| formula | symmetry | case | functional | formation energy E_f [eV] |
|---|---|---|---|---|
| CaAg2In2 | C2/m | neutral In vacancy, In-rich | ML-r2SCAN | 1.1 |